Rough figures, taken from calculations and perturbed at random

La on Hf's site next to Mg on Hf's site in HfZrO4 in Pc (an ordered alloy) was studied in approximate HSE06 (remark: the host may rearrange around Mg_Hf(+1); a lower state of Mg_Hf(+1) may be missing), where its pairing energy ((La(Hf)–Mg(Hf))^0 formed from La(Hf)^1- + Mg(Hf)^1+, > 0 is attractive) equals 1.35 eV.
Vacancy-assisted diffusion of substitutional sodium on cadmium sites in zincblende CdTe in F-43m (q = -3) was studied in approximate HSE06 (remark: The guest and the vacancy have formal charges of one sign, so they may repel, and be kept together only by the definition; In r2SCAN a form with the empty site further from the guest, or the host further rearranged, lies up to 0.2 eV below the lowest compact form), where its Em (3D) equals 1.03 eV.
Within approximate HSE06, a defect pair of a gallium substitutional and interstitial manganese in diamond cubic Si is found to have a pairing energy ((Ga(Si)–Mn(i))^0 formed from Ga(Si)^1- + Mn(i)^1+, > 0 is attractive) of 1.02 eV.
Within approximate HSE06, Ta migration by the interstitial mechanism in Ga2O3 in C2/m (β-phase, charge +3) (remark: In r2SCAN a form with the displaced host atom further from the guest, or the host further rearranged, lies up to 0.5 eV below the lowest compact form) is found to have a migration barrier along [0 0 1] of 1.46 eV.
Within approximate HSE06, a missing hafnium atom in monoclinic HfO2 in P2_1/c (remark: the host may rearrange around v_Hf(0); the host may rearrange around v_Hf(-1)) is found to have an ε(1-/0) − Ev of 2.09 eV.
Within approximate HSE06, a defect pair of a tungsten-on-indium substitution and an oxygen self-interstitial in InGaZnO4 in P2/m (an ordered alloy) (remark: the host may rearrange around W_In–O_i(0)) is found to have a pairing energy (neutral defects, > 0 is attractive) of 2.63 eV.
Interstitial nickel diffusion in monoclinic ZrO2 in P2_1/c (q = +2) was studied in approximate r2SCAN (remark: At the highest saddle the closed shell isn't the lowest electronic state; If the spin changes on the way, to 2 unpaired electrons, the barrier in r2SCAN could be as low as 3.06 eV; If the spin changes on the way, to 2 unpaired electrons, the barrier in HSE06 could be as low as 2.79 eV), where its Em in the (1 0 0) plane equals 3.99 eV.
A defect pair of a gallium-on-silicon substitution and a silicon antisite on the carbon site in 4H-SiC was studied in approximate HSE06 (remark: Ga_Si–Si_C can rearrange into a lower defect), where its Ec − ε(1-/0) equals 1.87 eV.